1. cubic ErSb (100)/cubic ZrOS (110) contact: ML-r2SCAN+rVV10 with HSE06 band edges (remark: this method failed a lab check; 4f levels left out) n-SBH 0.74 eV
2. amorphous Hf–Mg–O (23.4 at.% Hf, 14.9 at.% Mg and 61.7 at.% O): ML-r2SCAN+rVV10 (remark: a learned potential made the glass) formation energy relative to the pure elements -3.49 eV atom⁻¹
3. stack of two FeCl2 monolayers: ML-r2SCAN+rVV10 (remark: this method failed a lab check) separation energy per unit area 0.207 J m⁻²
4. ML WSSe (S side down) on an In (101) electrode: ML-r2SCAN+rVV10 with HSE06 band edges (remark: this method failed a lab check) n-SBH 0.25 eV
5. Be4B deposited on In2AsP (001): ML-r2SCAN with HSE06 band edges (remark: this method failed a lab check) n-SBH -0.24 eV
6. orthorhombic PtSi (100)/hexagonal PtSn (10-10) interface: ML-r2SCAN+rVV10 (remark: this method failed a lab check) work of separation per unit area 2.24 J m⁻²
7. monoclinic CuAl (11-2)/orthorhombic AlInN2 (100) [wurtzite (11-20)] contact: ML-r2SCAN+rVV10 with HSE06 band edges (remark: this method failed a lab check) n-SBH 0.59 eV
8. orthorhombic PbMnO4B in No. 62: ML-r2SCAN+U+rVV10 G 34.0 GPa
9. amorphous S33Si19Ge7Te26Se15: ML-r2SCAN+D3 (remark: a learned potential made the glass) energy of formation (E_form) -0.32 eV atom⁻¹
10. cubic MnIn4 (1 0 0) in No. 198: ML-r2SCAN meta-GGA surface energy σ 0.58 J m⁻²
11. rhombohedral TiHf2N (01-18) in No. 166: an ML model of the study of adsorption in HSE06+D4 (starting from r2SCAN's structures) ΔE_ads of N (HSE06-D4) -3.86 eV
12. NaSrAl2N3 in P63/mmc, (11-21) surface: ML-r2SCAN meta-GGA E_vac − E_VBM 2.42 eV
13. tetragonal Zn2CdHgS4 in No. 121: ML-DD-RSH-CAM with spin-orbit coupling estimated E_g 2.63 eV
14. Fe (110) on top of KCl (110): ML-r2SCAN+rVV10 (remark: this method failed a lab check) interface separation energy 0.57 J m⁻²
15. rhombohedral GaLiO2 in No. 166: ML-r2SCAN meta-GGA total (electronic + ionic) dielectric constant 15.5
16. Ge in P63/mmc, (10-10) surface: ML-r2SCAN meta-GGA surface energy σ 1.04 J m⁻²